amorphous silicon boron aluminum oxynitride (Si₀.₇₅B₀.₁₆Al₀.₀₉O₀.₂₆₈N₁.₀₇₁)
functional: ML-r2SCAN+rVV10
remark: a learned potential made the glass
formation energy relative to the pure elements: -1.38 eV/atom

VON (P21/c)
functional: ML-r2SCANh
total (electronic + ionic) dielectric constant: 31.3

SrAu2In (Pmmn)
functional: ML-r2SCAN
predicted band gap E_g: 0.00 eV

Cs₂Cu₂O₃ (#11)
functional: ML-r2SCANh
predicted band gap E_g: 2.29 eV